{"compound": "Rb2PtS2 (001) covered by TiO2 (110) [P42/mnm], coincidence cell 2", "method": "ML-r2SCAN+rVV10 with HSE06 band edges", "valence band lineup (film measured from the substrate) [eV]": -2.4}
{"compound": "KBr (100) covered by LiBr (100)", "method": "ML-r2SCAN+rVV10 with HSE06 band edges", "valence band lineup (film measured from the substrate) [eV]": 0.2}
{"compound": "NaCl (100) covered by BaS (100)", "method": "ML-r2SCAN+rVV10 with HSE06 band edges", "valence band lineup (film measured from the substrate) [eV]": 2.4}
{"compound": "GaAs (111)B covered by Te2O5 (10-1)", "method": "ML-r2SCAN+rVV10 with HSE06 band edges", "valence band lineup (film measured from the substrate) [eV]": -2.5}
{"compound": "Al6Ge5 (10-11) covered by Mg4Ta2O9 (0001)", "method": "ML-r2SCAN+rVV10 with HSE06 band edges", "valence band lineup (film measured from the substrate) [eV]": -4.5}
{"compound": "R-3 BaSnF6(11-20) on F-43m CdSe(110)", "method": "ML-r2SCAN+rVV10 with HSE06 band edges", "valence band lineup (film measured from the substrate) [eV]": -5.1}
{"compound": "C2/m Y2Si2O7(110) on P-43m Cu3NbSe4(110)", "method": "ML-r2SCAN+rVV10 with HSE06 band edges", "valence band lineup (film measured from the substrate) [eV]": -2.7}
{"compound": "Bi2Te3 (0001) covered by BaBr2 (001), coincidence cell 2", "method": "ML-r2SCAN+rVV10 with HSE06 band edges", "valence band lineup (film measured from the substrate) [eV]": -1.2}
{"compound": "BaZrO3 (100) covered by GaP (100)", "method": "ML-r2SCAN+rVV10 with HSE06 band edges", "valence band lineup (film measured from the substrate) [eV]": 2.0}
{"compound": "AlSb (110) covered by Li2S (110)", "method": "ML-r2SCAN+rVV10 with HSE06 band edges", "valence band lineup (film measured from the substrate) [eV]": -2.6}
{"compound": "I4/mmm Sr4P2O(001) on Pnma CaMnO3(010)", "method": "ML-r2SCAN+rVV10 with HSE06 band edges", "valence band lineup (film measured from the substrate) [eV]": 1.9}
{"compound": "Si2N2O (110) covered by BaZrO3 (100)", "method": "ML-r2SCAN+rVV10 with HSE06 band edges", "valence band lineup (film measured from the substrate) [eV]": -0.4}
{"compound": "BaSi2O5 (100) covered by GaP (110)", "method": "ML-r2SCAN+rVV10 with HSE06 band edges", "valence band lineup (film measured from the substrate) [eV]": 0.9}
{"compound": "rhombohedral Al2O3 (01-12) covered by RhF3 (01-12), coincidence cell 3", "method": "ML-r2SCAN+rVV10 with HSE06 band edges", "valence band lineup (film measured from the substrate) [eV]": 0.8}
{"compound": "Pb2ZrTiO6 (100) [perovskite (110)] covered by MgTe2 (100), coincidence cell 2", "method": "ML-r2SCAN+rVV10 with HSE06 band edges", "valence band lineup (film measured from the substrate) [eV]": 2.1}
{"compound": "P-3m1 BaMg2Sb2(0001) on R3m GeTe(11-20)", "method": "ML-r2SCAN+rVV10 with HSE06 band edges", "valence band lineup (film measured from the substrate) [eV]": -0.1}